# Neural-network predictions for real and hypothetical materials (not calculations)

Compound; Symmetry; Functional; Remark; top zone-centre optical mode [1/cm]
MgZn2PN; P1, triclinic; ML-r2SCAN; without LO-TO splitting; 565